{"compound": "single-layer BiOI/Ta(100) interface", "method": "ML-r2SCAN+rVV10", "unrelaxed work of separation W_sep [J/m2]": 1.09}
{"compound": "single-layer MoSSe (S side down)/VN(100) interface", "method": "ML-r2SCAN+rVV10", "unrelaxed work of separation W_sep [J/m2]": 0.72}